a-Ca$_{19.3}$Si$_{12.1}$Ge$_6$In$_{2.8}$O$_{59.8}$ by ML-r2SCAN (remark: a learned potential made the glass) → static dielectric constant 9.9
a-Si$_{32.6}$Al$_5$B$_{1.2}$O$_{34.9}$N$_{26.3}$ by ML-r2SCAN (remark: a learned potential made the glass) → static dielectric constant 6.21
a-Hf$_{18.7}$Al$_{14.1}$Ta$_{2.5}$O$_{64.7}$ by ML-r2SCAN (remark: a learned potential made the glass) → static dielectric constant 15.2
a-Si$_{30.6}$Ge$_2$Ba$_1$O$_{66.3}$ by ML-r2SCAN (remark: a learned potential made the glass) → static dielectric constant 4.25
a-HZO (Hf:Zr = 96:4) by ML-r2SCAN (remark: a learned potential made the glass) → static dielectric constant 19.5
amorphous lanthanum-selenium-sulfur (31 at.% La, 18 at.% Se and 51 at.% S) by ML-r2SCAN (remark: a learned potential made the glass) → static dielectric constant 22.0
a-Si$_{19.9}$Ba$_{9.6}$Nb$_6$O$_{64.5}$ by ML-r2SCAN (remark: a learned potential made the glass) → static dielectric constant 9.2
a-Ge$_{18.6}$Y$_{14.7}$Zr$_{2.5}$O$_{64.2}$ by ML-r2SCAN (remark: a learned potential made the glass) → static dielectric constant 13.2
a-Zn$_{16.8}$In$_{10.1}$Ga$_8$Sn$_{7.1}$O$_{58.1}$ by ML-r2SCAN (remark: a learned potential made the glass) → static dielectric constant 14.2
a-Si$_{23.3}$B$_{16.9}$O$_{35.9}$N$_{23.9}$ by ML-r2SCAN (remark: a learned potential made the glass) → static dielectric constant 4.83
a-Al$_{26.5}$Sr$_{16.9}$O$_{56.6}$ by ML-r2SCAN (remark: a learned potential made the glass) → static dielectric constant 10.1
a-Pb$_{16.7}$Bi$_{10}$Ti$_{8.3}$La$_{6.7}$O$_{58.3}$ by ML-r2SCAN (remark: a learned potential made the glass) → static dielectric constant 22.2
a-Zn$_{25.1}$In$_{14.1}$Sn$_{4.8}$O$_{55.9}$ by ML-r2SCAN (remark: a learned potential made the glass) → static dielectric constant 14.5
a-Hf$_{15.3}$Ti$_{10.4}$Ta$_{4.6}$Si$_{2.3}$O$_{67.4}$ by ML-r2SCAN (remark: a learned potential made the glass) → static dielectric constant 19.7
a-Al$_{30.9}$Si$_{10.5}$Y$_{2.2}$O$_{28.2}$N$_{28.2}$ by ML-r2SCAN (remark: a learned potential made the glass) → static dielectric constant 9.7
amorphous titanium-carbon (36 at.% Ti and 64 at.% C, 2.487 g/cc) by ML-r2SCAN (remark: a learned potential made the glass) → static dielectric constant 18.4